Estimated by a model fitted to DFT

fcc Cu(100) on top of antifluorite Na2Te(110) / surrogate r2SCAN+rVV10 (remark: this method failed a lab check: work of separation) / work of separation: 0.99 J/m²
cubic YSe(100) on top of rock-salt LiF(100) / surrogate r2SCAN+rVV10 (remark: this method failed a lab check: work of separation) / work of separation: 0.45 J/m²
orthorhombic IrGe(011) on top of orthorhombic Cu3Sn(100) / surrogate r2SCAN+rVV10 / work of separation: 2.36 J/m²
tetragonal NbP(103) on top of cubic ZrB12(110) / surrogate r2SCAN+rVV10 / work of separation: 2.7 J/m²
Pm-3m ZrIr3(111) on Cmcm Al2TiO5(010) / surrogate r2SCAN+rVV10 (remark: this method failed a lab check: work of separation) / work of separation: 1.53 J/m²
hexagonal NbAu2(10-10) on top of rhombohedral RbSmSe2(10-14) / surrogate r2SCAN+rVV10 (remark: this method failed a lab check: work of separation) / work of separation: 1.84 J/m²
hexagonal LaSeF(0001) on top of cubic Ge(111) / surrogate r2SCAN+rVV10 / work of separation: 0.91 J/m²
cubic TmAu(110) on top of tetragonal Ni2B(110) / surrogate r2SCAN+rVV10 / work of separation: 3.6 J/m²